Estimated by a model fitted to DFT

compound	theory	remark	ideal work of separation [J m-2]
film of As(0001) on CaF2(111)	surrogate r2SCAN+rVV10	this method failed a lab check: work of separation	0.3
film of Ru2Si(010) on Hf(10-10)	surrogate r2SCAN+rVV10	-	4.6
film of PtS(110) on ZnSiN2(100)	surrogate r2SCAN+rVV10	-	2
film of IrSi(011) on Mg2PN3(100)	surrogate r2SCAN+rVV10	this method failed a lab check: work of separation	1.9